Estimates from a network trained on simulations:

formula, symmetry, case, theory, remark, result
Sm2MgPdO6, P2_1/c, vanadium at the Pd position, "an ML model of the study of a defect (r2SCAN, against HSE06's band edges)", further charges may be stable, "formation energy of the defect with the Fermi level at mid-gap, under growth conditions that favour it 0.77 eV"
AgAlS2, R-3c, -, ML-r2SCAN+rVV10, -, "lattice contribution to the thermal conductivity at 300 K (directional average, single isotope per element, r2SCAN + BTE) 4.2 W m⁻¹ K⁻¹"
"Al0.6875Ga0.3125As0.75P0.25/In0.9375Ga0.0625As0.4375P0.5625 interface, pseudomorphic on GaAs(001)", -, -, ML-HSE06+SOC, this method failed a lab check, CBO (In0.9375Ga0.0625As0.4375P0.5625 relative to Al0.6875Ga0.3125As0.75P0.25) -0.52 eV
"indium arsenide/Ga0.3125In0.6875As interface, pseudomorphic on InP(001)", -, -, ML-HSE06+SOC, this method failed a lab check, CBO (In0.6875Ga0.3125As relative to InAs) 0.07 eV
hafnium disulfide (0001) with an YZn (100) overlayer, -, -, ML-r2SCAN+rVV10 with HSE06 band edges, this method failed a lab check, φBn 0.18 eV
Bi3LuO6, Ia-3, "migration of the O vacancy, ion charge: -2, path: the easiest", ML-r2SCAN on a learned potential's paths, -, activation energy for migration 0.66 eV
"I-42d ZnGeP2(110) on I4/mmm Bi2O2Se(103), fit 2", -, -, ML-r2SCAN+rVV10 with HSE06 band edges, -, VBO (ZnGeP2 relative to Bi2O2Se) 0.63 eV
"P6/mmm YSi2(10-10) on Fm-3m NaCl(100), fit 2", -, -, ML-r2SCAN+rVV10 with HSE06 band edges, this method failed a lab check, φBn 3.06 eV
VNi2Ga contact on aluminum nitride (0001), -, -, ML-r2SCAN with HSE06 band edges, this method failed a lab check, φBn 2.40 eV
ScVRh4Ga2, P4/mmm, -, ML-r²SCAN, -, plasma frequency ωp 2.26 eV
LaMg2Pd2, I4/mmm, (112) face, an ML model of the study of adsorption in HSE06 (starting from r2SCAN's structures), -, S adsorption energy (HSE06) -2.32 eV
Ho2Pt2Pb, P4/mbm, (210) face, ML-r²SCAN, -, surface formation energy 1.16 J/m2
rhombohedral molybdenum diselenide (0001) with a tungsten mononitride (0001) overlayer, -, -, ML-r2SCAN+rVV10 with HSE06 band edges, this method failed a lab check, φBn 0.65 eV
NdAgTi2O6, Pmc2_1, -, ML-HSE, 4f levels left out, estimated E_gap 3.59 eV
"KSb0.5Ta0.5O3/barium stannate interface, pseudomorphic on LaScO3(001)", -, -, an ML model of a dielectric-dependent hybrid+SOC, this method failed a lab check, VBO (KTa0.5Sb0.5O3 relative to BaSnO3) 0.13 eV
Gd4Ga4O11, P1, Si at the Ga position (Si_Ga), "an ML model of the study of a defect (r2SCAN, against HSE06's band edges)", further charges may be stable, "formation energy of the defect with the Fermi level at mid-gap, under growth conditions that favour it 1.21 eV"
ZrGa2 contact on InAlAs2 (001), -, -, ML-r2SCAN with HSE06 band edges, this method failed a lab check, φBn 0.48 eV
CrTe2F11, Iba2, -, ML-HSE, -, estimated E_gap 5.07 eV
AgFe2AsS2, Cc, (010) surface, "ML-BEEF-vdW, on RPBE's structures", -, BEEF-vdW oxygen adsorption energy E_ads 0.92 eV
crystalline Cu3AlN4 on amorphous ZrO2 with 7 O/nm² between them, -, -, ML-r²SCAN, a learned potential made the glass; this method failed a lab check, effective metal work function 4.87 eV
Ba3YSb2TeO11, P21/c, -, ML-r²SCAN, without LO-TO splitting, highest optical phonon frequency at Γ 735 cm-1
Si2B2O7, Pmn2_1, -, ML-r²SCAN, -, εs 4.99
Li2SnSiS4, I-42m, -, ML-r2SCANh, -, formation enthalpy -1.02 eV atom⁻¹
Y6MoO12, R-3, -, ML-HSE, -, ion-clamped dielectric constant 4.16
BaC2O4, P-1, -, ML-r2SCAN+rVV10, -, CBM effective mass 4.0 m_0
Mg2BiO3F, C2/c, "(001) surface, from the bulk band edges", ML-HSE, -, IP 5.87 eV
Hf7TaC8, Fm-3m, "tantalum–hafnium anti-site defect pair, charge: 0", ML-r²SCAN, -, ΔE for site exchange of a nearby atom pair 0.10 eV
InP, F-43m, Sn on In's site, ML-HSE, further charges may be stable, (0/+) thermodynamic transition level above the valence band edge 1.41 eV
CaMnCl4, C2/m, -, ML-r2SCAN+U+rVV10, -, estimated E_gap 4.40 eV
Sn3Zn2O, P4_132, (210) face, ML-r²SCAN, -, surface formation energy 0.39 J/m2
Ag2CuO4, P2_1, -, ML-r2SCAN+U, -, shear modulus 37.2 GPa
Pd6AuBi2, C2/m, -, ML-r²SCAN, -, formation enthalpy -0.18 eV atom⁻¹